Calculated results with some random noise added

At the approximate HSE06 level, the Nb_Hf–H_i pair in monoclinic hafnia in P2_1/c, no. 14 shows an E_bind (Nb_Hf⁰ + H_i⁻¹ ⇌ (Nb_Hf-H_i)⁻¹, positive if bound) of 0.1 eV.
At the approximate HSE06 level, the P_Si–V_O pair in alpha-quartz silica (remark: P_Si–v_O(+3) may not be converged) shows an E_bind (P_Si⁺¹ + V_O⁺² ⇌ (P_Si-V_O)⁺³, positive if bound) of -2.33 eV.